Sr2CaAs2 (strontium calcium arsenide) (P-3m1), (10-10) facet by ML-r2SCAN → ionization potential 2.9 eV
As1 Ge1 Si1 (R-3m), (0001) facet by ML-r2SCAN+rVV10 → ionization potential 5.0 eV
Bi3 O28 P1 Y12 (C2/m), (100) facet by ML-r2SCAN → ionization potential 5.3 eV
LiHfNbO5 (lithium hafnium niobium oxide) (P21/c), (100) facet by ML-r2SCAN+rVV10 → ionization potential 7.0 eV